ML estimates for known or invented materials:

amorphous SiO2/HfO2 with an oxide layer of 75% In and 25% V by ML-r2SCAN meta-GGA (remark: a learned potential made the glass; this method failed a lab check; the HfO2 is largely crystalline) → gate threshold voltage shift -0.130 V
a-SiO2/a-HfO2 (Tl oxide layer, 3.6×10¹⁴ cations cm⁻²) by ML-r2SCAN meta-GGA (remark: a learned potential made the glass; this method failed a lab check; the HfO2 is largely crystalline) → gate threshold voltage shift -1.157 V
amorphous SiO2/HfO2 stack with an oxide layer whose cations are 75% barium and 25% gadolinium by ML-r2SCAN meta-GGA (remark: a learned potential made the glass; this method failed a lab check; the HfO2 is largely crystalline) → gate threshold voltage shift -1.159 V
amorphous SiO2/HfO2 stack with an oxide layer whose cations are 75% niobium and 25% promethium by ML-r2SCAN meta-GGA (remark: a learned potential made the glass; this method failed a lab check; the HfO2 is largely crystalline) → gate threshold voltage shift -0.231 V
a-SiO2/(Lu,Nb)Ox/a-HfO2 (interlayer with Lu:Nb = 50:50 and 3.6×10¹⁴ cations cm⁻²) by ML-r2SCAN meta-GGA (remark: a learned potential made the glass; this method failed a lab check; the HfO2 is largely crystalline) → gate threshold voltage shift -0.066 V
amorphous SiO2/HfO2 with an oxide layer of 50% Ac and 50% Sn by ML-r2SCAN meta-GGA (remark: a learned potential made the glass; this method failed a lab check; the HfO2 is largely crystalline) → gate threshold voltage shift -0.401 V
amorphous SiO2/HfO2 stack with an oxide layer whose cations are 50% boron and 50% tantalum by ML-r2SCAN meta-GGA (remark: a learned potential made the glass; this method failed a lab check; the HfO2 is largely crystalline) → gate threshold voltage shift -0.218 V
amorphous SiO2/HfO2 stack with an oxide layer whose cations are 75% niobium and 25% gadolinium by ML-r2SCAN meta-GGA (remark: a learned potential made the glass; this method failed a lab check; the HfO2 is largely crystalline) → gate threshold voltage shift -0.186 V
amorphous SiO2/HfO2 stack with an oxide layer whose cations are 75% lithium and 25% samarium by ML-r2SCAN meta-GGA (remark: a learned potential made the glass; this method failed a lab check; the HfO2 is largely crystalline) → gate threshold voltage shift -0.779 V
amorphous SiO2/HfO2 stack with an oxide layer whose cations are 75% gallium and 25% calcium by ML-r2SCAN meta-GGA (remark: a learned potential made the glass; this method failed a lab check; the HfO2 is largely crystalline) → gate threshold voltage shift -0.215 V
amorphous SiO2/HfO2 with an oxide layer of 75% Lu and 25% Pr by ML-r2SCAN meta-GGA (remark: a learned potential made the glass; this method failed a lab check; the HfO2 is largely crystalline) → gate threshold voltage shift -0.337 V
amorphous SiO2/HfO2 stack with an oxide layer whose cations are 50% aluminum and 50% lanthanum by ML-r2SCAN meta-GGA (remark: a learned potential made the glass; this method failed a lab check; the HfO2 is largely crystalline) → gate threshold voltage shift -0.351 V
amorphous SiO2/HfO2 with an oxide layer of 50% Ga and 50% Pr by ML-r2SCAN meta-GGA (remark: a learned potential made the glass; this method failed a lab check; the HfO2 is largely crystalline) → gate threshold voltage shift -0.331 V
amorphous SiO2/HfO2 stack with an oxide layer whose cations are 50% aluminum and 50% thulium by ML-r2SCAN meta-GGA (remark: a learned potential made the glass; this method failed a lab check; the HfO2 is largely crystalline) → gate threshold voltage shift -0.090 V
amorphous SiO2/HfO2 stack with an oxide layer whose cations are 75% niobium and 25% indium by ML-r2SCAN meta-GGA (remark: a learned potential made the glass; this method failed a lab check; the HfO2 is largely crystalline) → gate threshold voltage shift -0.177 V
amorphous SiO2/HfO2 stack with an oxide layer whose cations are 75% titanium and 25% thallium by ML-r2SCAN meta-GGA (remark: a learned potential made the glass; this method failed a lab check; the HfO2 is largely crystalline) → gate threshold voltage shift -0.349 V